A fitted model's guesses for materials that may not exist (not simulated directly):

| crystal | symmetry | method | conduction-band density-of-states effective mass [m0] |
|---|---|---|---|
| LuK3Si2O7 | P213 | ML-DFT-r2SCAN | 0.49 |
| Pb2Ru2PuNa3O14 | Fmm2 | ML-DFT-r2SCAN | 4.4 |
| CaMg14Cu2N2O22 | P-1 | ML-r²SCAN+U | 11.4 |
| Sc4Mg4Cs4Te9S3 | P-1 | ML-r²SCAN+rVV10 | 2.34 |
| melilite-type ZnSr2Si2O7 | - | ML-DFT-r2SCAN | 0.44 |
| InBa6HN3Cl6 | P-1 | ML-r²SCAN+rVV10 | 2.60 |
| WLiCl6 | Cm | ML-r²SCAN+U+rVV10 | 4.6 |
| TaNaN2 | R-3m | ML-r²SCAN+rVV10 | 1.56 |
| Bi2Ca2Ra2O | I4/mmm | ML-r²SCAN+rVV10 | 0.263 |
| BiAc2NaO6 | P21/c | ML-DFT-r2SCAN | 0.67 |
| Li2LaInSe4 | C2/m | ML-DFT-r2SCAN | 0.71 |
| HfSnGeO6 | Pna21 | ML-DFT-r2SCAN | 0.37 |